{"compound": "CdInPSe", "space_group": "R3m", "system": "point defect Cr_In", "method": "an ML model of the study of a defect (r²SCAN+rVV10, against HSE06's band edges)", "remark": "further charges may be stable", "ΔEf of the defect at midgap under optimal growth conditions for its formation [eV]": 1.7}
{"compound": "FrPbF₃(112̄6) slab", "space_group": "R3c", "system": "from the bulk band edges", "method": "ML-r²SCAN", "valence band maximum below the vacuum level [eV]": 5.2}